Crystal	Symmetry	Method	Remark	Result
Li2HgUSe4	No. 10	ML-HSE06	-	predicted energy gap 1.2 eV
Sr2BiGaS5	Cmc21	ML-r2SCAN	-	average electron effective mass 0.4 m₀
amorphous W0.56Mo0.31Zr0.13	-	ML-r2SCAN	a learned potential made the glass	ρ 14.2 g cm⁻³
AgVMoTeO8	No. 160	ML-r2SCAN	-	shear modulus of elasticity 19 GPa
Mg27MnCo8Cu3	No. 160	ML-r2SCAN, quasi-harmonic to first order	-	mean linear thermal expansion coefficient at 300 K from r2SCAN 17 10⁻⁶/K
TiCo3/Si (110) Schottky contact, with Ba segregated at the interface	-	ML-r2SCAN with HSE06 band edges	this method failed a lab check	n-type Schottky barrier 0.3 eV
ZnMg3O7	No. 148	ML-r2SCAN+U	-	formation enthalpy -1.8 eV atom⁻¹
amorphous B0.5Zr0.5O1.07N0.46 on SiGe	-	ML-r2SCAN with hybrid band edges	a learned potential made the glass; this method failed a lab check	electron barrier height 1.6 eV